amorphous SiO2/HfO2 with an oxide layer of 75% Sr and 25% Zr; ML-DFT-r2SCAN (remark: a learned potential made the glass; this method failed a lab check; the HfO2 is largely crystalline); threshold voltage shift ΔVth -0.946 V
CaSnVO5 (calcium tin vanadium oxide) in #7; ML-r²SCAN+U, with HSE06's ε∞; εs 22.0
Pt5ZnAs (platinum zinc arsenide) in #123, (101) surface; ML-r²SCAN+rVV10; work function 5.02 eV
PdCoO2(01-12) on a HgF2(111) substrate; ML-r²SCAN+rVV10 with HSE06 band edges (remark: this method failed a lab check); Schottky barrier to the conduction band -0.17 eV
Pm-3m ScAl3(100) on Pnnm InS(010), fit 2; ML-r²SCAN+rVV10 with HSE06 band edges (remark: this method failed a lab check); Schottky barrier to the conduction band 0.69 eV
NPt2Zn2 in #139; ML-DFT-r2SCAN; shear modulus G 56 GPa
B in Al at 900 K; ML-DFT-r2SCAN; Gibbs energy of GB segregation -0.75 eV
Nb8N (niobium nitride) in #229; ML-DFT-r2SCAN; formation energy -0.30 eV atom⁻¹
film of a-Hf0.9Si0.1O2 on ML MoTe2; ML-r²SCAN with hybrid band edges (remark: a learned potential made the glass; this method failed a lab check); electron tunneling barrier 1.76 eV
BaMg2Sb2 (barium magnesium antimonide) in #139; ML-r²SCAN+rVV10; shear modulus G 19.2 GPa
glassy silicon magnesium titanium oxynitride (Mg/(Si+Mg+Ti) = 0.27, Ti/(Si+Mg+Ti) = 0.1, N/(N+O) = 0.28); ML-DFT-r2SCAN (remark: a learned potential made the glass); formation energy per atom -2.37 eV atom⁻¹
Mg2IrSn intermetallic in #212; ML-DFT-r2SCAN; estimated band gap 0.00 eV
amorphous Ge38Sn27Zn18In17 oxide; ML-r²SCAN+rVV10 (remark: a learned potential made the glass); Young's modulus of elasticity 95 GPa
TlPF6 (thallium hexafluorophosphate) in #225, (111) surface; ML-DFT-r2SCAN; valence band maximum below the vacuum level 8.35 eV
KAsF6 (potassium hexafluoroarsenate) in #166, Si-for-As substitution; ML-r²SCAN with HSE06 band edges (remark: further charges may be stable); E(0/-) - E_VBM 3.73 eV
YAl0.5Sc0.5O3–NaTaO3 heterointerface, strained to SrTiO3 (001); an ML model of a dielectric-dependent hybrid with spin–orbit coupling (remark: this method failed a lab check); valence band offset (YAl0.5Sc0.5O3 relative to NaTaO3) 0.14 eV
glassy W0.61La0.1N0.29; ML-DFT-r2SCAN (remark: a learned potential made the glass); formation energy per atom -0.10 eV atom⁻¹
β-Al1.25In0.5Ga0.25O3–β-(Al0.75Ga0.25)2O3 heterointerface, strained to β-Al0.5Ga1.5O3 (001); an ML model of a dielectric-dependent hybrid with spin–orbit coupling (remark: this method failed a lab check); valence band offset (β-Al1.25In0.5Ga0.25O3 relative to β-Al1.5Ga0.5O3) 0.30 eV
Ba3GaAs3 (barium gallium arsenide) in #64, Fr-for-Ba substitution; ML-r²SCAN+rVV10 with HSE06 band edges (remark: further charges may be stable); E(0/-) - E_VBM 0.11 eV
TaIr2HfSr4O12(110) surface in #2; ML-DFT-r2SCAN; surface formation energy 1.47 J m⁻²
RbY2InSe4 (rubidium yttrium indium selenide) in #166; ML-r²SCAN+rVV10; effective mass of a hole (m*h) 0.50 mₑ
Ta solute in W at 450 K; ML-DFT-r2SCAN; Gibbs energy of GB segregation -0.25 eV
amorphous Cd75Ga25 oxide; ML-r²SCAN+rVV10 (remark: a learned potential made the glass); Young's modulus of elasticity 84 GPa
Hf7ThW8O32 (hafnium thorium tungsten oxide) in #1; ML-DFT-HSE06; estimated band gap 1.47 eV
Fd-3m Ge(111) on F-43m BeTe(100); ML-r²SCAN+rVV10 with HSE06 band edges; valence band offset (Ge relative to BeTe) 0.91 eV
La2IrAl3 intermetallic in #194; ML-DFT-r2SCAN; formation energy -0.72 eV atom⁻¹
CdNa2SiSe4 in #31, neutral missing Se atom, Se-rich growth conditions; ML-DFT-r2SCAN; formation energy 2.44 eV
Cu3PSe4 in Pmn21, interstitial Si; an ML model of the study of a defect (r²SCAN, against HSE06's band edges) (remark: further charges may be stable); defect formation energy for a midgap Fermi level, minimized over the allowed atomic chemical potentials 3.12 eV
Nb (niobium), chromium dissolved at low concentration; ML-DFT-r2SCAN; enthalpy of solution from the pure element 0.41 eV
SrSnRh2O6 in #148; ML-DFT-r2SCAN; εs 9.9
TiN(100) on a HfSe2(0001) substrate; ML-r²SCAN+rVV10 with HSE06 band edges (remark: this method failed a lab check); Schottky barrier to the conduction band 0.18 eV
Ga2Sn2Pb3SO10 in Cmc21; ML-r²SCAN and r²SCAN+rVV10; εs 22.7